Neural-network predictions for possibly hypothetical materials (not calculations):

[ML-DFT-r2SCAN] Mg8TiSn3O16 (P21/c): mean electron effective mass = 0.95 electron masses
[ML-r2SCAN+rVV10] film of tetragonal TeO2(100) on tetragonal ZnCN2(100) (remark: this method failed a lab check): work of separation = 0.60 J/m²
[ML-r2SCAN+rVV10 with HSE06 band edges] TiC(100) contact to 1L-PbI2 (remark: this method failed a lab check): electron barrier = 0.29 eV
[ML-DFT-r2SCAN] Ru alloyed with Sc (T = 700 K): free energy of segregation to grain boundaries = -0.55 eV